# Neural-network predictions for real and hypothetical materials

With ML-r2SCAN, we obtain for B and Co on each other's sites in Y3Co4B4C3 [I4/mmm] (charge: 0) an antisite pair formation energy (nearby sites) of 2.71 eV.